Approximate values from a learned model.

formula & functional & remark & work of separation W$_{sep}$ [J/m2] \\
\hline
double-layer NbS$_{2}$Br$_{2}$ & ML-r²SCAN+rVV10 & this method failed a lab check & 0.224 \\
double-layer In$_{2}$S$_{5}$ & ML-r²SCAN+rVV10 & this method failed a lab check & 0.380 \\